Within ML-r2SCAN, amorphous Ni8Ge50H42 (2.200 g/cc) (remark: a learned potential made the glass) is found to have a static dielectric constant of 17.0. amorphous Sn61Ge23Al16 oxide was studied in ML-r2SCAN (remark: a learned potential made the glass), where its static dielectric constant equals 12.5. amorphous Ti63La27W10 oxide was studied in ML-r2SCAN (remark: a learned potential made the glass), where its static dielectric constant equals 26.3. Within ML-r2SCAN, amorphous Zr0.87Ba0.13O0.712N0.772 (remark: a learned potential made the glass) is found to have a static dielectric constant of 26.3. amorphous Ge36Hf31Ta21Nb12 oxide was studied in ML-r2SCAN (remark: a learned potential made the glass), where its static dielectric constant equals 12.9. Within ML-r2SCAN, amorphous 51.1SiO2·27.7SrO·14.9CaO·6.4Al2O3 (remark: a learned potential made the glass) is found to have a static dielectric constant of 8.3. amorphous 84.4ZrO2·7.5P2O5·8.1Y2O3 was studied in ML-r2SCAN (remark: a learned potential made the glass), where its static dielectric constant equals 19.6. amorphous P0.83Hf0.17O1.817N0.399 was studied in ML-r2SCAN (remark: a learned potential made the glass), where its static dielectric constant equals 6.26. amorphous 59WO3·30TiO2·6HfO2·5MgO was studied in ML-r2SCAN (remark: a learned potential made the glass), where its static dielectric constant equals 13.8. amorphous In15Ge8Te77 was studied in ML-r2SCAN (remark: a learned potential made the glass), where its static dielectric constant equals 31.7. amorphous 58.9TeO2·30SiO2·11.1Nb2O5 was studied in ML-r2SCAN (remark: a learned potential made the glass), where its static dielectric constant equals 16.0. Within ML-r2SCAN, amorphous Nb25Ge10Te30Se35 (remark: a learned potential made the glass) is found to have a static dielectric constant of 18.1. Within ML-r2SCAN, amorphous 43.9Al2O3·31.7SiO2·24.5ZrO2 (remark: a learned potential made the glass) is found to have a static dielectric constant of 9.3. amorphous Ga36Ge29Se35 was studied in ML-r2SCAN (remark: a learned potential made the glass), where its static dielectric constant equals 16.4. amorphous 67.5ZrO2·27.8Ta2O5·4.6Na2O was studied in ML-r2SCAN (remark: a learned potential made the glass), where its static dielectric constant equals 20.7. amorphous 49.4BaO·27.2HfO2·11.7Al2O3·11.7Sc2O3 was studied in ML-r2SCAN (remark: a learned potential made the glass), where its static dielectric constant equals 14.5. Within ML-r2SCAN, amorphous 64PbO·19SrO·17GeO2 (remark: a learned potential made the glass) is found to have a static dielectric constant of 16.3. Within ML-r2SCAN, amorphous 60GeO2·40TiO2 (remark: a learned potential made the glass) is found to have a static dielectric constant of 10.3. Within ML-r2SCAN, amorphous La61Ta39 oxide (remark: a learned potential made the glass) is found to have a static dielectric constant of 22.2. Within ML-r2SCAN, amorphous Si18Sb39Se43 (remark: a learned potential made the glass) is found to have a static dielectric constant of 16.6. amorphous 76.2SnO2·18WO3·5.8B2O3 was studied in ML-r2SCAN (remark: a learned potential made the glass), where its static dielectric constant equals 13.4. Within ML-r2SCAN, amorphous Ta0.79La0.21O1.473N0.545 (remark: a learned potential made the glass) is found to have a static dielectric constant of 23.4. amorphous 53.1Ta2O5·43.8SiO2·3.1La2O3 was studied in ML-r2SCAN (remark: a learned potential made the glass), where its static dielectric constant equals 12.9. amorphous Si50Al26Y24 oxynitride with 36% N was studied in ML-r2SCAN (remark: a learned potential made the glass), where its static dielectric constant equals 10.4.